Crystal & Space group & Theory & Estimated band gap [eV] \\
\hline
Mo2Sb9Ge4F24 & P-1 & ML-r2SCAN+D4 & 0.69 \\
Sc2Te2Se & #166 & ML-optB86b-vdW & 0.08 \\
Ni2SbAs3 & #6 & ML-r²SCAN & 0.00 \\
V4MnMgO8 & #160 & ML-r2SCAN+U & 0.75 \\
Ta3InO6 & #174 & ML-r²SCAN & 0.00 \\
Pd4BaF12 & #139 & ML-r²SCAN & 0.00 \\
W7RuSi16O48 & #5 & ML-r2SCAN+U & 1.09 \\
Al3SbP2 & #36 & ML-r2SCAN+rVV10 & 1.75 \\